Surrogate-model predictions

{"formula": "rock-salt InTe (100)/orthorhombic CsS (101) stack", "xc": "ML-estimated r2SCAN+rVV10", "remark": "this method failed a lab check: work of separation", "interfacial work of separation [J/m²]": 0.29}
{"formula": "orthorhombic Pd2B (110)/anti-ThCr2Si2-type Gd2BiO2 (001) stack", "xc": "ML-estimated r2SCAN+rVV10", "interfacial work of separation [J/m²]": 2.67}